K3NdSi2O7 in P63/mcm, no. 193, (11-20) surface, from the bulk band edges | ML-HSE06 (remark: 4f levels left out) | ionization potential (IP) 5.00 eV
Cu$_2$HfF$_8$ in I222, #23, (013) surface, from the bulk band edges | ML-HSE06 | ionization potential (IP) 10.29 eV
Ba$_2$CaWO$_6$ (barium calcium tungstate) in P2$_1$/c, #14, (110) surface, from the bulk band edges | ML-r²SCAN | ionization potential (IP) 4.77 eV
ordered BTe$_{0.0625}$Se$_{0.9375}$ in Cm, #8, (110) surface, from the bulk band edges | ML-r²SCAN | ionization potential (IP) 5.25 eV
ordered Zn$_{0.5}$Cd$_{0.5}$Te in Pmn2$_1$, #31, (010) surface, from the bulk band edges | ML-HSE06 | ionization potential (IP) 5.60 eV
NaMnO$_2$ (sodium manganese dioxide) in I4$_1$/amd, #141, (110) surface, from the bulk band edges | ML-r2SCAN+U | ionization potential (IP) 4.21 eV
Ca$_3$SnO$_4$ in P-1, #2, (100) surface, from the bulk band edges | ML-r²SCAN | ionization potential (IP) 4.00 eV
Mg$_2$Ge$_2$As$_3$P in C2, #5, (100) surface, from the bulk band edges | ML-r²SCAN | ionization potential (IP) 5.36 eV
Ca$_2$Y$_8$MnPbO$_{19}$ in P2$_1$/c, #14, (100) surface, from the bulk band edges | ML-r2SCAN+U | ionization potential (IP) 4.71 eV
NaLi$_2$YBi$_2$ in C222$_1$, #20, (010) surface, from the bulk band edges | ML-r2SCAN+rVV10 | ionization potential (IP) 2.83 eV
Cd2SeI2 in I-4m2, (332) surface, from the bulk band edges | ML-r²SCAN | ionization potential (IP) 6.30 eV
SrCO$_3$ (strontium carbonate) in P321, #150, (0001) surface, from the bulk band edges | ML-HSE06 | ionization potential (IP) 6.35 eV